These calculated values have been blurred a little, so none is exact

Task: estimate the approximate HSE06 result for Mg on B's site next to a vacancy of B in BN (F-43m) (remark: Mg_B–v_B(0) can rearrange into a lower defect; Mg_B–v_B can rearrange into a lower defect).
Answer: E_c − ε(0/-1) 4.69 eV